Estimates from a network trained on simulations (not first-principles results).

We ran ML-r2SCAN+rVV10 shifted to the HSE06 gap on C6H9BN2O6P2 (P-1, #2) and found that its threshold energy for direct absorption of 1 per micrometer is 5.19 eV. We ran ML-r2SCAN shifted to the HSE06 gap + SOC on BaBiS2F (P4/nmm) and found that its threshold energy for direct absorption of 1 per micrometer is 0.89 eV. When HfH2P2O6 (P-3m1, #164) is calculated with ML-r2SCAN+rVV10 shifted to the HSE06 gap, the threshold energy for direct absorption of 1 per micrometer is 7.24 eV. We ran ML-r2SCAN shifted to the HSE06 gap on Ca2Se3O8 (P-1, #2) and found that its threshold energy for direct absorption of 1 per micrometer is 5.03 eV. When SrCuSe2O6 (C2/c, #15) is calculated with ML-r2SCAN shifted to the HSE06 gap, the threshold energy for direct absorption of 1 per micrometer is 3.96 eV. We ran ML-r2SCAN+rVV10 shifted to the HSE06 gap on AlRa2S4 (P-1, #2) and found that its threshold energy for direct absorption of 1 per micrometer is 3.55 eV. We ran ML-r2SCAN+rVV10 shifted to the HSE06 gap on Ca4P2O (I4/mmm, #139) and found that its threshold energy for direct absorption of 1 per micrometer is 2.40 eV. When Sr2AgCuSe2F2 (P-4m2) is calculated with ML-r2SCAN shifted to the HSE06 gap, the threshold energy for direct absorption of 1 per micrometer is 2.23 eV. We ran ML-r2SCAN shifted to the HSE06 gap on Nb6MoCsCl18 (P-31c, #163) and found that its threshold energy for direct absorption of 1 per micrometer is 1.33 eV. When La2Rb2BaCl10 (I4/mmm, #139) is calculated with ML-r2SCAN+rVV10 shifted to the HSE06 gap, the threshold energy for direct absorption of 1 per micrometer is 6.07 eV. When NpP2O6Br2 (C2/m, #12) is calculated with ML-r2SCAN+rVV10 shifted to the HSE06 gap, the threshold energy for direct absorption of 1 per micrometer is 2.91 eV. We ran ML-r2SCAN+rVV10 shifted to the HSE06 gap on Cs6BSb3 (P2_1/m, #11) and found that its threshold energy for direct absorption of 1 per micrometer is 1.72 eV.